Output of a DFT surrogate for possibly hypothetical materials (not calculations)

Crystal & Space group & Theory & Remark & Result \\
\hline
Cu3Au(111) on Ca-ended CaTiO3(010) (orthorhombic perovskite structure) & - & ML-r2SCAN+rVV10 with HSE06 band edges & - & barrier height Φ_Bn 1.29 eV \\
Al₀.₇₉Hf₀.₁₉Si₀.₀₂OxNy glass (N/(N+O) = 0.5) & - & ML-r2SCAN & a learned potential made the glass & zero-frequency dielectric constant 12.1 \\
Mg (101̄0) [P6₃/mmc]/Zn₂PN₃ (100) [Cmc2₁] stack & - & ML-r2SCAN+rVV10 & this method failed a lab check & work of separation 1.57 J/m^2 \\
Bi3 Tl1 & Pm3̄m & ML-r2SCAN+rVV10 & - & G 9.4 GPa \\
TiGe₂/4H-SiC (0001) Schottky contact & - & ML-r2SCAN with HSE06 band edges & this method failed a lab check & barrier height Φ_Bn 1.15 eV \\
F-43m LiAlSi(110) on P4/mbm Hf3Si2(100) & - & ML-r2SCAN+rVV10 & this method failed a lab check & work of separation 2.59 J/m^2 \\
(1 1 0)-oriented N3 Nb3 O1 surface & I4̄3m & ML-LDA & - & work function Φ 4.09 eV \\
(1 0 1)-oriented Sn1 Ta3 Te6 surface & Pnma & ML-r2SCAN+rVV10 & - & surface energy γ 0.35 J/m^2 \\